At the ML-r2SCANh level, RuAlSr2O6 (R-3m) (remark: without LO-TO splitting) shows a top optical phonon of 833 cm-1. According to ML-r2SCAN, a dilute Cu solute in Ru (P63/mmc) has a heat of solution from its element of 0.90 eV.